Estimates for ideal, clean interfaces

Pm-3m ZrIr3(110) on Cmm2 V2MoO8(010)
functional: ML-r²SCAN+rVV10
remark: this method failed a lab check: work of separation
work of separation: 2.85 J/m²

Fm-3m CoSi2 (111)/C2/c ZrMo2O8 (20-1) junction
functional: ML-r²SCAN+rVV10
remark: this method failed a lab check: work of separation
work of separation: 1.56 J/m²

Ir (111) coating on LiF (001)
functional: ML-r²SCAN+rVV10
remark: this method failed a lab check: a work of adhesion's change between two substrates
work of separation: 0.47 J/m²

Cmcm Y3Ge4 (001)/C2/c SrGa4O7 (001) junction
functional: ML-r²SCAN+rVV10
remark: this method failed a lab check: work of separation
work of separation: 1.64 J/m²

P4/nmm Bi2OS2(001) on Fd-3m Ge(110)
functional: ML-r²SCAN+rVV10
work of separation: 0.49 J/m²

Fm-3m PtSn2 (110)/Pm-3n V3Si (100) junction
functional: ML-r²SCAN+rVV10
work of separation: 2.5 J/m²

Fm-3m Cu(110) on P63/mmc MnTe(10-12)
functional: ML-r²SCAN+rVV10
remark: this method failed a lab check: work of separation
work of separation: 1.47 J/m²

P42/mnm GeO2(110) on Pm-3m CsBr(110)
functional: ML-r²SCAN+rVV10
work of separation: 0.58 J/m²

Pnma PdSi(111) on Pmc21 AlInN2(010) [wurtzite (10-10)]
functional: ML-r²SCAN+rVV10
remark: this method failed a lab check: work of separation
work of separation: 2.62 J/m²

Fm-3m Pb(111) on P6322 Ni3N(10-11)
functional: ML-r²SCAN+rVV10
work of separation: 2.81 J/m²

P4_2/n Nb3Si (100)/C2/m Ni3Sn4 (100) junction
functional: ML-r²SCAN+rVV10
work of separation: 3.63 J/m²

Pmmn Cu3Al (100)/P4_2/mnm MgSb2O6 (101) junction
functional: ML-r²SCAN+rVV10
remark: this method failed a lab check: work of separation
work of separation: 1.76 J/m²